Machine-learning estimates, not calculations

With estimated HSE06, we obtain for a complex of O occupying one C site and the Na_i defect at nearest-neighbour separation in 3C-SiC an energy released by the reaction O_C(+2) + Na_i(+1) → O_C–Na_i(+3) of -1.01 eV.
With ML-HSE06, we obtain for the F_O-Si_O pair in monoclinic HfO2 a neutral-state association energy of 2.76 eV.